Output of a DFT surrogate for real and hypothetical materials (not simulated directly).

[ML-r²SCAN] Tc3Ni on amorphous ZrO2 (remark: a learned potential made the glass): unrelaxed work of separation = 2.49 J/m²
[ML-r²SCAN] NbRu/a-SiO2 stack (remark: a learned potential made the glass): unrelaxed work of separation = 1.66 J/m²
[ML-r²SCAN] cobalt monoantimonide/a-ZrO2 stack, with 2 O/nm² at the interface (remark: a learned potential made the glass): unrelaxed work of separation = 1.14 J/m²
[ML-r²SCAN] Al3W/a-Al2O3 stack (remark: a learned potential made the glass): unrelaxed work of separation = 1.49 J/m²
[ML-r²SCAN] Ta3Mo/a-HfO2 stack (remark: a learned potential made the glass): unrelaxed work of separation = 3.27 J/m²
[ML-r²SCAN] crystalline IrW/a-Al2O3 stack, with 2 O/nm² at the interface (remark: a learned potential made the glass): unrelaxed work of separation = 2.23 J/m²
[ML-r²SCAN] Tl3Nb/a-HfSiO4 stack (remark: a learned potential made the glass): unrelaxed work of separation = 0.27 J/m²
[ML-r²SCAN] Zn3Tl/a-Al2O3 stack (remark: a learned potential made the glass): unrelaxed work of separation = 0.47 J/m²
[ML-r²SCAN] Ir3La/a-HfO2 stack (remark: a learned potential made the glass): unrelaxed work of separation = 2.66 J/m²
[ML-r²SCAN] crystalline Ti3TaC4/a-Al2O3 stack, with 4.5 O/nm² at the interface (remark: a learned potential made the glass): unrelaxed work of separation = 2.59 J/m²
[ML-r²SCAN] crystalline BaRuC2/a-Al2O3 stack (remark: a learned potential made the glass): unrelaxed work of separation = 1.84 J/m²
[ML-r²SCAN] crystalline MnZrN2/a-ZrO2 stack (remark: a learned potential made the glass): unrelaxed work of separation = 2.38 J/m²
[ML-r²SCAN] TiZn/a-HfO2 stack, with 4.5 O/nm² at the interface (remark: a learned potential made the glass): unrelaxed work of separation = 3.55 J/m²
[ML-r²SCAN] Ca3Al/a-Al2O3 stack, with 2 O/nm² at the interface (remark: a learned potential made the glass): unrelaxed work of separation = 2.80 J/m²
[ML-r²SCAN] Ta3Al/a-SiO2 stack (remark: a learned potential made the glass): unrelaxed work of separation = 1.64 J/m²
[ML-r²SCAN] Ag3Pt/a-Al2O3 stack (remark: a learned potential made the glass): unrelaxed work of separation = 0.70 J/m²
[ML-r²SCAN] Pb3Zn on amorphous HfO2 (remark: a learned potential made the glass): unrelaxed work of separation = 0.30 J/m²
[ML-r²SCAN] ScMo/a-HfO2 stack (remark: a learned potential made the glass): unrelaxed work of separation = 3.71 J/m²
[ML-r²SCAN] Rh3Cu on amorphous Al2O3 (remark: a learned potential made the glass): unrelaxed work of separation = 1.36 J/m²
[ML-r²SCAN] largely disordered PtY/a-ZrO2 stack (remark: a learned potential made the glass): unrelaxed work of separation = 4.14 J/m²
[ML-r²SCAN] AlSc on amorphous ZrO2 (remark: a learned potential made the glass): unrelaxed work of separation = 3.66 J/m²
[ML-r²SCAN] crystalline Ta3NbC4 on amorphous HfO2 with 2 O/nm² between them (remark: a learned potential made the glass): unrelaxed work of separation = 3.71 J/m²
[ML-r²SCAN] Pd3Nb on amorphous ZrO2 (remark: a learned potential made the glass): unrelaxed work of separation = 1.73 J/m²
[ML-r²SCAN] Ta3Ag on amorphous ZrO2 (remark: a learned potential made the glass): unrelaxed work of separation = 2.04 J/m²
[ML-r²SCAN] V3Zr on amorphous SiO2 (remark: a learned potential made the glass): unrelaxed work of separation = 2.73 J/m²
[ML-r²SCAN] crystalline MoTiC2/a-Al2O3 stack, with 4.5 O/nm² at the interface (remark: a learned potential made the glass): unrelaxed work of separation = 2.30 J/m²
[ML-r²SCAN] crystalline Ni3Pd/a-SiO2 stack (remark: a learned potential made the glass): unrelaxed work of separation = 0.58 J/m²
[ML-r²SCAN] BeSr/a-ZrO2 stack (remark: a learned potential made the glass): unrelaxed work of separation = 3.02 J/m²
[ML-r²SCAN] crystalline Hf3PtC4/a-ZrO2 stack, with 7 O/nm² at the interface (remark: a learned potential made the glass): unrelaxed work of separation = 3.18 J/m²
[ML-r²SCAN] Lu3Tl/a-ZrO2 stack (remark: a learned potential made the glass): unrelaxed work of separation = 4.33 J/m²
[ML-r²SCAN] crystalline MoVC2/a-HfO2 stack, with 7 O/nm² at the interface (remark: a learned potential made the glass): unrelaxed work of separation = 2.74 J/m²
[ML-r²SCAN] Mo3Fe/a-Al2O3 stack (remark: a learned potential made the glass): unrelaxed work of separation = 2.33 J/m²